## CuMoPtO6 (No. 18)
ML-r2SCAN and r2SCAN+rVV10 results
electronic part of the relative permittivity (εel): 8.4

## KHgAuSnTe4 (No. 5)
ML-r2SCAN results
high-frequency dielectric constant ε∞ (r2SCAN): 9.1

## Rb4Co2W2N7 (No. 2)
ML-r2SCAN results
electronic part of the relative permittivity (εel): 6.08

## Sr3Cu12MgSn16O48 (No. 42)
ML-HSE06 results
electronic part of the relative permittivity (εel): 4.20